{"formula": "In28Sc5Sm15", "sg": "R3m", "case": "(11-26) surface plane", "xc": "ML-RPBE", "adsorption energy of OH by RPBE [eV]": -2.00}
{"formula": "Cu6GdY5", "sg": "Cmmm", "case": "(151) surface plane", "xc": "ML-DFT-r2SCAN", "adsorption energy of H2O by r2SCAN [eV]": -0.93}
{"formula": "HfZrRhIr", "sg": "F-43m", "case": "(110) surface", "xc": "ML-DFT-r2SCAN", "adsorption energy of F by r2SCAN [eV]": -2.37}
{"formula": "Pd2AlSi3", "sg": "Pn-3m", "case": "(111) surface", "xc": "ML-RPBE", "adsorption energy of H by RPBE [eV]": -0.16}
{"formula": "GaIr4Sc3", "sg": "R-3m", "case": "(11-20) surface plane", "xc": "ML-RPBE", "adsorption energy of H by RPBE [eV]": -0.85}
{"formula": "LiNiOs3", "sg": "P-62m", "case": "(11-21) surface plane", "xc": "ML-RPBE", "adsorption energy of S by RPBE [eV]": -2.49}
{"formula": "Ca2Te3Zn", "sg": "Cc", "case": "(010) surface plane", "xc": "an ML model of the study of adsorption in HSE06+D4 (starting from r²SCAN+rVV10's structures)", "adsorption energy of CO by HSE06+D4 [eV]": -0.47}
{"formula": "BaGaSi", "sg": "P63/mmc", "case": "(10-14) surface plane", "xc": "ML-RPBE", "adsorption energy of OH by RPBE [eV]": -1.21}
{"formula": "palladium monotelluride", "sg": "R-3m", "case": "(11-20) surface plane", "xc": "ML-DFT-r2SCAN", "adsorption energy of O by r2SCAN [eV]": 1.66}
{"formula": "Mo3B", "sg": "I-4m2", "case": "(101) surface", "xc": "ML-RPBE", "adsorption energy of H by RPBE [eV]": -0.86}
{"formula": "TlIn2O4", "sg": "P21/c", "case": "(102) surface", "xc": "ML-DFT-r2SCAN", "adsorption energy of F by r2SCAN [eV]": 0.32}
{"formula": "CsS2Tb", "sg": "P63/mmc", "case": "(0001) surface plane", "xc": "ML-RPBE", "adsorption energy of C by RPBE [eV]": 4.18}
{"formula": "AsCoTi", "sg": "F-43m", "case": "(100) surface plane", "xc": "an ML model of the study of adsorption in HSE06 (starting from r²SCAN+rVV10's structures)", "adsorption energy of S by HSE06 [eV]": -2.66}
{"formula": "YBiS3", "sg": "Pmn21", "case": "(101) surface", "xc": "ML-RPBE", "adsorption energy of O by RPBE [eV]": 1.00}
{"formula": "neodymium oxytungstate", "sg": "P212121", "case": "(100) surface plane", "xc": "an ML model of the study of adsorption in HSE06+D4 (starting from r²SCAN's structures)", "adsorption energy of H by HSE06+D4 [eV]": 0.09}
{"formula": "TiVPtZn", "sg": "F-43m", "case": "(100) surface", "xc": "ML-DFT-r2SCAN", "adsorption energy of H by r2SCAN [eV]": -0.71}
{"formula": "AlMgNdS4", "sg": "I4mm", "case": "(100) surface plane", "xc": "ML-DFT-r2SCAN", "adsorption energy of H2O by r2SCAN [eV]": -1.13}
{"formula": "ScCr2B4", "sg": "Immm", "case": "(110) surface", "xc": "ML-RPBE", "adsorption energy of H by RPBE [eV]": -0.74}
{"formula": "MgSbSm", "sg": "I4/mmm", "case": "(001) surface plane", "xc": "an ML model of the study of adsorption in HSE06+D4 (starting from r²SCAN's structures)", "adsorption energy of S by HSE06+D4 [eV]": -1.70}
{"formula": "BGe2", "sg": "Cmcm", "case": "(111) surface plane", "xc": "an ML model of the study of adsorption in HSE06 (starting from r²SCAN's structures)", "adsorption energy of H by HSE06 [eV]": -0.50}
{"formula": "ordered Sn0.75Ge0.25S", "sg": "R3m", "case": "(01-12) surface plane", "xc": "ML-RPBE", "adsorption energy of O by RPBE [eV]": 1.14}
{"formula": "P16WZr15", "sg": "P-3m1", "case": "(10-10) surface plane", "xc": "ML-RPBE", "adsorption energy of H by RPBE [eV]": -0.66}
{"formula": "CdCu2SeSnTe3", "sg": "Cm", "case": "(13-3) surface plane", "xc": "ML-DFT-r2SCAN", "adsorption energy of OOH by r2SCAN [eV]": 3.72}
{"formula": "germanium(IV) oxide", "sg": "P42/mnm", "case": "(100) surface plane", "xc": "ML-RPBE", "adsorption energy of H by RPBE [eV]": 0.69}